Throughout this document, values are a machine-learned model's estimates of what the named functional would produce, not calculations or measurements. Some random noise has been added.

We report the surrogate r2SCAN meta-GGA interfacial work of separation (both surfaces relaxed, impurity retained by the one that binds it more strongly) for an overlayer of La(111) on VB(101) with an amount of nitrogen equivalent to 3/4 ML at the buried interface (remark: not checked against measurements) as 1.9 J/m2.
Surrogate r2SCAN meta-GGA predicts the best-site segregation energy (interface minus semiconductor interior) for one aluminum atom in an interstitial position at an interface site in the NiGa (CsCl type)/Si(100) stack (remark: an idealized interface) to be -2.4 eV.
As for an interstitial molybdenum atom where CoSi meets Si(111) (remark: an idealized interface), the energy of segregation (dopant at the optimal interface site minus dopant in the semiconductor) with surrogate r2SCAN meta-GGA comes out at -2.1 eV.
The surrogate HSE06 hybrid DFT prediction for the E_bind for neutral defects (isolated defects minus complex) of gold at the silicon position paired with copper at the silicon position (Au(Si)–Cu(Si)) in zinc-blende Si0.5Ge0.5 (#216, an ordered alloy) is 0.40 eV.
For the complex formed by chromium incorporated on the boron sublattice and the boron vacancy in hexagonal BN, surrogate HSE06 hybrid DFT gives the Eb for neutral defects (energy released on pairing) as about 3.4 eV.
Property: binding energy (positive = bound) for neutral pair from neutral constituents; system: As on O's site next to C on O's site in cubic Sc2O3 (Ia-3); surrogate HSE06 hybrid DFT value: about 2.7 eV.
Going by surrogate HSE06 hybrid DFT, the binding energy of the complex (positive if bound) for neutral pair from neutral constituents for a calcium dopant on a silicon site paired with a sodium dopant on a germanium site in zinc-blende SiGe (F-43m, an ordered alloy) should be about 2.7 eV.
